ML estimates for materials that may not exist (not first-principles results):

We ran ML-r²SCAN+rVV10 on Cs$_2$MgTiS$_4$ (Fddd) and found that its effective mass of holes is 2.18 m0.

We ran ML-r²SCAN+rVV10 on Ni2OF2 (P21/m) and found that its effective mass of holes is 3.9 m0.

We ran ML-r²SCAN+rVV10 on K$_5$LiI$_6$ (C2/m) and found that its effective mass of holes is 2.56 m0.

We ran ML-r²SCAN+U on AgMnGaO$_4$ (Imma) and found that its effective mass of holes is 2.43 m0.

We ran ML-r²SCAN+rVV10 on Mn$_3$ZrS$_5$ (Cm) and found that its effective mass of holes is 1.05 m0.

When Cs4LiAgF6 (Pmn21) is calculated with ML-DFT-r2SCAN, the effective mass of holes is 9.9 m0.

When MnSbI$_4$ (I4$_1$/amd) is calculated with ML-r²SCAN+U, the effective mass of holes is 1.23 m0.

When Ca$_9$Mn$_2$Co$_2$Mo$_3$O$_{22}$ (C2/m) is calculated with ML-r²SCAN+rVV10, without spin-orbit coupling, averaged at 300 K, over all directions, the mean hole effective mass m$_h$* is 3.9 m0.

When KSnSb (Cm) is calculated with ML-r²SCAN+rVV10, the effective mass of holes is 0.46 m0.

We ran ML-DFT-r2SCAN on F5 Pr1 Sr1 (Amm2, #38) and found that its effective mass of holes is 5.4 m0.

When SrSbAgO$_3$ (P-1) is calculated with ML-DFT-r2SCAN, the effective mass of holes is 2.01 m0.

When Sn2Ta2O9 (Cm) is calculated with ML-DFT-r2SCAN, the effective mass of holes is 3.01 m0.

When LaYO$_3$ (P4mm) is calculated with ML-r²SCAN+U, the effective mass of holes is 1.88 m0.

We ran ML-r²SCAN+rVV10 on In14H10F4O3 (P-1) and found that its effective mass of holes is 1.04 m0.

When Cu$_2$MgSnTeSe$_3$ (Cm) is calculated with ML-HSE06 with spin–orbit coupling, the effective mass of holes is 0.61 m0.

We ran ML-r²SCAN+rVV10 on TbOBr (C2/m) and found that its effective mass of holes is 1.79 m0.